| crystal | space group | theory | predicted least direct gap slope with log volume [eV] |
|---|---|---|---|
| Al2(CN2)3 | R-3c | ML-r²SCAN+rVV10 | 0.13 |
| Ca3Ba3Rb4O8 | C2/c | ML-r2SCAN | -3.95 |
| B14H14S2 | P2_1 | ML-r²SCAN+rVV10 | 1.02 |
| Y3Fe5Cd8O20 | P1 | ML-r²SCAN+U | -0.87 |
| HfRuP3O11 | R-3c | ML-r2SCAN | -0.22 |
| Si12H10Li2N4O10 | P2_1/m | ML-r²SCAN+rVV10 | 1.25 |
| InNaTe | Pnma | ML-r2SCAN | 0.84 |
| CuSeS4 | I-4 | ML-r²SCAN+rVV10 | 1.15 |
| Mo4Ni2Ca3SrO17 | Cmce | ML-r²SCAN+U | 1.70 |
| Cs2LuGaTe2S2 | P-3m1 | ML-r²SCAN+rVV10 | 0.21 |
| Ti2Cs3Br9 | Cmc2_1 | ML-r²SCAN+U+rVV10 | 0.80 |
| ScO2 | C2/c | ML-r²SCAN+U | -3.04 |